Surrogate-model predictions

Within surrogate r²SCAN+rVV10, R-3 ScCl3(0001)/I-42d AgAlTe2(103) is found to have a work of separation (WoS) of 0.17 J/m². I41/amd Sn(110)/P63/mmc Pr(0001) was studied in surrogate r²SCAN+rVV10, where its work of separation (WoS) equals 2.26 J/m². Cu(001) on top of K2NiF4-type Sr2TiO4(001) was studied in surrogate r²SCAN+rVV10 (remark: this method failed a lab check: a work of adhesion's change between two substrates), where its interfacial cleavage energy equals 1.07 J/m². Within surrogate r²SCAN+rVV10, Fm-3m Cu(111)/Pnma BaSi2O5(100) (remark: this method failed a lab check: work of separation) is found to have a work of separation (WoS) of 0.36 J/m². Cmcm ScGe(111)/I41/a CaMoO4(001) was studied in surrogate r²SCAN+rVV10 (remark: this method failed a lab check: work of separation), where its work of separation (WoS) equals 1.12 J/m². Within surrogate r²SCAN+rVV10, I4/mmm MoSi2(110)/Fm-3m Co(111) is found to have a work of separation (WoS) of 4.23 J/m². Within surrogate r²SCAN+rVV10, Pt(001) on top of valentinite-type Sb2O3(100) (remark: this method failed a lab check: a work of adhesion's change between two substrates) is found to have an interfacial cleavage energy of 0.98 J/m². I-42d CuBSe2(110) on I-42d CuPN2(110) was studied in surrogate r²SCAN+rVV10, where its work of separation (WoS) equals 0.65 J/m². Within surrogate r²SCAN+rVV10, Pm-3m TaIr3(111) on Pm-3m TmMg(110) is found to have a work of separation (WoS) of 3.95 J/m². Within surrogate r²SCAN+rVV10, P63/mmc MoS2(0001)/F-43m InAs(111)A is found to have a work of separation (WoS) of 0.3 J/m². Within surrogate r²SCAN+rVV10, P63/mmc Ti(0001) on Pm-3m RbCaF3(100) (remark: this method failed a lab check: work of separation) is found to have a work of separation (WoS) of 0.95 J/m². C2/m TaTe2(20-1)/R-3m Y2C(0001) was studied in surrogate r²SCAN+rVV10, where its work of separation (WoS) equals 2.41 J/m². P213 RhSi(100)/I-4 ZnGa2S4(100) was studied in surrogate r²SCAN+rVV10 (remark: this method failed a lab check: work of separation), where its work of separation (WoS) equals 0.7 J/m². Within surrogate r²SCAN+rVV10, Fm-3m TaC(100)/Immm Rb2PtS2(011) (remark: this method failed a lab check: work of separation) is found to have a work of separation (WoS) of 0.51 J/m². Within surrogate r²SCAN+rVV10, Pm-3m AuZn(100)/I-42d ZnSnSb2(100) (remark: this method failed a lab check: work of separation) is found to have a work of separation (WoS) of 1.2 J/m². Pm-3m TmMg(110) on Cmcm HfSi2(001) was studied in surrogate r²SCAN+rVV10, where its work of separation (WoS) equals 2.72 J/m². Pm-3m SrMg(100)/F-43m CdSe(110) was studied in surrogate r²SCAN+rVV10 (remark: this method failed a lab check: work of separation), where its work of separation (WoS) equals 2.01 J/m². Within surrogate r²SCAN+rVV10, P63/mmc Re(0001)/Fd-3m ZnAl2S4(110) (remark: this method failed a lab check: work of separation) is found to have a work of separation (WoS) of 1.68 J/m². Within surrogate r²SCAN+rVV10, Fm-3m Ir(110)/Pm-3m MgPd(110) is found to have a work of separation (WoS) of 3.77 J/m². Within surrogate r²SCAN+rVV10, R-3m RbDyO2(0001)/P63/mmc InGaO3(10-10) is found to have a work of separation (WoS) of 0.74 J/m². F-43m AlAs(110)/Cmc21 HfGeTe4(010) was studied in surrogate r²SCAN+rVV10, where its work of separation (WoS) equals 0.35 J/m². Within surrogate r²SCAN+rVV10, Pm-3m NbO(100)/F-43m ZnTe(110) (remark: this method failed a lab check: work of separation) is found to have a work of separation (WoS) of 1.59 J/m². Pm-3m TiIr3(110) on Fm-3m PbTe(100) was studied in surrogate r²SCAN+rVV10 (remark: this method failed a lab check: work of separation), where its work of separation (WoS) equals 2.53 J/m². Fm-3m Ni(110)/Fd-3m CoCr2O4(110) was studied in surrogate r²SCAN+rVV10 (remark: this method failed a lab check: work of separation), where its work of separation (WoS) equals 1.65 J/m².